Compound	Space group	Case	Theory	Remark	Result
amorphous Te-Hf-Sb (8 at.% Hf and 8 at.% Sb, balance Te)	-	-	ML-r2SCAN+rVV10	a learned potential made the glass	modulus of elasticity in tension 21 GPa
Th5Co2B6	R-3m	-	ML-r²SCAN	-	free-carrier plasma frequency 2.4 eV
(100)-oriented Ba₂NCl surface	I4₁/amd	-	ML-r²SCAN	-	ionization potential 2.4 eV
amorphous Ge15Te37S48	-	-	ML-r2SCAN with HSE06's shift	a learned potential made the glass; this method failed a lab check	predicted Tauc optical gap 1.0 eV
Pt4In	P213	-	ML-r²SCAN	-	modulus of rigidity (G) 52 GPa
Y₂La₂BaO₇	P1	oxygen vacancy (VO), in the growth environment that most promotes this defect	ML-r2SCAN with HSE06 band edges	further charges may be stable	defect formation energy with EF halfway between the VBM and CBM -1.3 eV
krieselite (Al₂GeO₄F₂)	-	germanium-site ruthenium (RuGe), in the growth environment that most promotes this defect	ML-r2SCAN with HSE06 band edges	further charges may be stable	defect formation energy with EF halfway between the VBM and CBM 1.5 eV
LaB₆ in contact with GaN(000-1)	-	-	ML-r2SCAN with HSE06 band edges	this method failed a lab check	n-type barrier height 1.0 eV